ML estimates for real and hypothetical materials:

| Compound | Space group | Case | Functional | Remark | Result |
|---|---|---|---|---|---|
| monoclinic Bi<sub>2</sub>(SeCl<sub>3</sub>)<sub>2</sub>(SeCl<sub>4</sub>) | C2/c, no. 15 | - | ML-GW (G0W0@r2SCAN) | - | predicted bandgap energy 3.76 eV |
| tetragonal La<sub>4</sub>Ti<sub>3</sub>O<sub>12</sub> | I-42d, no. 122 | - | ML-r2SCAN meta-GGA | - | bulk modulus B 150 GPa |
| monoclinic KLi<sub>5</sub>MgAg<sub>2</sub>Te<sub>5</sub> | P2<sub>1</sub>, no. 4 | temperature: 300 | ML-r2SCAN+rVV10 | - | isotopically pure average lattice thermal conductivity at 300 K (r2SCAN, BTE) 0.69 W/(m K) |
| amorphous Si<sub>0.46</sub>Y<sub>0.27</sub>Al<sub>0.27</sub>O<sub>1.55</sub>N<sub>0.12</sub> | - | - | ML-r2SCAN meta-GGA | a learned potential made the glass | predicted E<sub>g</sub> (with band tails) 4.07 eV |
| cubic Zn<sub>4</sub>TiN<sub>4</sub> | P-43m, no. 215 | - | ML-HSEsol | - | E<sub>f</sub> -0.42 eV per atom |
| tetragonal KAuF<sub>4</sub> | I4/mcm, no. 140 | at T = 300 K | ML-r2SCAN+rVV10 | - | phonon thermal conductivity of the isotopically pure crystal 1.28 W/(m K) |
| YNa11N16 | Pm | (201) surface | ML-r2SCAN meta-GGA | - | surface energy 0.42 J m-2 |
| monoclinic K<sub>5</sub>Ti<sub>3</sub>ON<sub>5</sub>(120) | C2, no. 5 | from the bulk band edges | ML-HSE06 hybrid DFT | - | IP 2.82 eV |
| orthorhombic AcAl<sub>2</sub>N<sub>3</sub> | Cmc2<sub>1</sub>, no. 36 | - | ML-r2SCAN meta-GGA | - | effective mass of electrons 0.51 mₑ |
| amorphous Hf0.9Sc0.1O1.95 on 4H-SiC | - | - | ML-r2SCAN with hybrid band edges | a learned potential made the glass; this method failed a lab check | conduction band offset (Hf<sub>0.9</sub>Sc<sub>0.1</sub>O<sub>1.95</sub> minus 4H-SiC) 0.86 eV |
| Al-terminated Ti<sub>2</sub>AlN(0001)–nickel(111) interface | - | - | ML-r2SCAN+rVV10 | this method failed a lab check | interface separation energy 4.35 J m-2 |
| tetragonal La<sub>4</sub>Sn<sub>2</sub>O(001) | I4/mmm, no. 139 | - | ML-r2SCAN meta-GGA | - | work function 2.55 eV |
| orthorhombic SrBeSnS<sub>4</sub> | Fdd2, no. 43 | - | ML-r2SCAN meta-GGA | - | shear modulus G 22.7 GPa |
| TbGd3O6 | P1 | - | ML-r2SCAN+U | - | shear modulus G 61 GPa |
| trigonal Eu<sub>2</sub>LuS<sub>3</sub> | P-3m1, no. 164 | - | ML-HSE06 hybrid DFT | - | predicted bandgap energy 0.08 eV |
| triclinic NbAsO<sub>4</sub> | P-1, no. 2 | - | ML-r2SCAN meta-GGA | - | m<sub>h</sub> 2.48 mₑ |